Learned estimates of DFT results (not first-principles results)

ML-DFT-r2SCAN run on Ga4PdAg (space group C2/c) finished: predicted electronic band gap = 0.00 eV